Approximate values: calculated results with some random noise added.

Going by approximate LDA (VASP, on a learned potential's structure, mesh ang: 32), the average segregation energy per defect for a Σ19(116) grain boundary in Mo, second form, with its roomy atom taken out and its tight atom taken out should be -3.10 eV.
In the case of a titanium–aluminum defect pair (Ti(Hf)–Al(Si)) in tetragonal HfSiO4 (No. 141), the binding energy ((Al(Si)-Ti(Hf))^{-} from Al(Si)^{-} + Ti(Hf)^{0}, positive if bound) from approximate HSE06 is 0.3 eV.
We report the approximate HSE06 binding energy (neutral defects, positive if bound) for Ca on Hf's site next to interstitial Li in monoclinic HfO2 (P21/c) (remark: the host may rearrange around Ca_Hf(0)) as 4.32 eV.
As for H as an interstitial at the interface of AlAs on GaAs(001) (1.56×10¹⁴ per cm²) (remark: a nearly equal site gives another shift), the E(dopant in AlAs) − E(dopant in GaAs) with approximate r²SCAN comes out at about 0.00 eV.
This section concerns Sn in place of Ge or Si at the interface of Si0.75Ge0.25 on Si(001) (1.69×10¹⁴ per cm²) (remark: the alloy is an ordered stand-in), whose impurity energy in bulk Si0.75Ge0.25 relative to bulk silicon in approximate r²SCAN is 0.0 eV.
The E_v(bottom layer) - E_v(top layer) obtained with approximate r2SCAN+rVV10 with HSE06 band edges for InOBr on CH (remark: this method failed a lab check: barrier for holes) is about 3.0 eV.
The table lists the approximate HSE06 binding energy (neutral defects, positive if bound) for Mg on Hf's site next to Zr on Hf's site in monoclinic HfO2 (P21/c) as 0.1 eV.
Our approximate PBE0 estimate of the binding energy ((Ca(Ga)-Fe(Ga))^{-} from Ca(Ga)^{-} + Fe(Ga)^{0}, positive if bound) for an iron–calcium defect pair (Fe(Ga)–Ca(Ga)) in beta-Ga2O3 is -0.27 eV.
With exchange and correlation described by approximate HSE06, the energy difference, interfacial interstitial minus principal interface site for the Si/Si0.75Ge0.25(001) heterostructure with N replacing an interfacial Ge or Si atom (1.66 x 10^14 cm^-2) (remark: another sort of site lies lower; the alloy is an ordered stand-in; a nearly equal site gives another shift) is -0.50 eV.
Property: highest transition state energy for dopant hopping; system: migration of the In(La)–V(La) pair in hexagonal La2O3 (No. 164, -3 charge state); approximate r²SCAN value: about 1.39 eV.
Based on approximate r2SCAN+rVV10 with HSE06 band edges, the E_c(film) - E_c(substrate) for an orthorhombic distrontium silicide (100)/monoclinic zinc metasilicate (100) heterostructure is estimated at -0.40 eV.
Q: What is the approximate r2SCAN+rVV10 with HSE06 band edges E_c(film) - E_c(substrate) for a monoclinic Ba3As14 (010)/cubic boron nitride (110) heterostructure? A: about -1.74 eV.
The short answer is that the approximate HSE06 (3+/2+) thermodynamic transition level below the conduction band edge for a zinc–nitrogen defect pair (Zn(Al)–N(O)) in alpha-Al2O3 (remark: the host may rearrange around N_O–Zn_Al(+3)) is 7.09 eV.
Applied to O on P's site next to a vacancy of In in zinc-blende InP (F-43m) (remark: O_P–v_In can rearrange into a lower defect; v_In(0) can rearrange into a lower defect; the host may rearrange around v_In(0); v_In can rearrange into a lower defect), approximate HSE06 gives the binding energy (neutral defects, positive if bound) as 1.9 eV.
The binding energy ((La(Hf)-N(O))^{0} from La(Hf)^{-} + N(O)^{+}, positive if bound) that approximate PBE0 assigns to a nitrogen–lanthanum defect pair (N(O)–La(Hf)) in monoclinic ordered Hf0.5Zr0.5O2 (No. 7, ordered alloy structure) is about 0.3 eV.
In this work, the binding energy (neutral defects, positive if bound) for a lithium–cadmium defect pair (Li(Ga)–Cd(Ga)) in wurtzite GaN (remark: the host may rearrange around Cd_Ga–Li_Ga(0)) at the approximate HSE06 level is about 0.6 eV.
We report the approximate HSE06 binding energy (neutral defects, positive if bound) for Ca on La's site next to a vacancy of La in rhombohedral LaAlO3 (R-3c) (remark: the host may rearrange around Ca_La–v_La(0)) as 2.0 eV.
Q: What is the approximate r²SCAN solute segregation energy ΔE_seg referenced to a bulk-like site in Si for the Si/Si0.75Ge0.25(001) heterostructure with Te replacing an interfacial Ge or Si atom (1.66 x 10^14 cm^-2) (remark: the alloy is an ordered stand-in)? A: about 0.0 eV.
